Surrogate-model predictions

formula  symmetry  case  functional  result
zinc blende CdTe  F-43m  diffusion of interstitial Si, charge state +2  surrogate DFT (r2SCAN)  migration barrier 0.69 eV
low quartz (O2Si)  -  O monovacancy adjacent to the Na interstitial  surrogate hybrid DFT (HSE06)  binding energy (isolated defects minus complex) for Fermi energy at the conduction band edge 0.93 eV